Estimates, from a fitted model

# ML-estimated energy gap [electron volts]; ML-estimated enthalpy of formation [eV per atom]; ML-estimated Debye characteristic temperature [K]; ML-estimated atomic volume [Å³]
Cu₀.₉Tl₀.₁In₅S₈ (Fd3̄m): 1.4, -0.70, 260, 22
Ba₂Co₀.₉Fe₀.₁Ag₂Se₂O₂: 1.4, -1.51, 210, 19.8
Ag₂CsHfSe₆: 1.6, -0.76, 150, 28
Rb₂NaBiCl₆: 3.2, -1.73, 180, 31
Ta2H15Cd6I7: 2.9, -0.20, 130, 20
Rb₁.₉₇K₀.₀₃OsI₆: 1.2, -0.77, 96, 40
RbYCdS₃: 3.2, -1.68, 230, 27
Li₃CuS₂: 3.4, -1.24, 450, 15.0
Ca₃GeH₂: 1.1, -0.64, 390, 21
Sr2Sb2S5: 1.9, -1.24, 240, 26
Hf₀.₉₉Zr₀.₀₁O₂: 5.7, -3.92, 480, 11.4
BH3CO5: 7.1, -1.56, 420, 9.3
PtS₃: 1.2, -0.31, 250, 19.2
NaLu₀.₉₈Al₀.₀₂P₂S₆: 2.9, -1.05, 230, 22
Cs2CdSiSe4 (I-42m): 2.8, -1.08, 140, 34
Rb2PbBr3Cl3: 2.3, -1.41, 130, 32
TeCl2: 2.3, -0.51, 150, 30
Ba(NaS)₂: 3.7, -1.75, 290, 26
SrCu2Se2 (Pnma): 2.0, -1.03, 230, 21
P₀.₀₄As₀.₉₆H₁₀C₃NO₄: 5.1, -0.59, 300, 8.9
CsBa₀.₇Ca₀.₃AsS₄: 2.8, -1.22, 180, 30
Eu₂MnCoO₆: 1.2, -2.61, 400, 11.2
Rb2Sn(PSe3)2: 2.0, -0.64, 150, 30
ZnMg₃(OBr₂)₂: 5.3, -2.08, 240, 21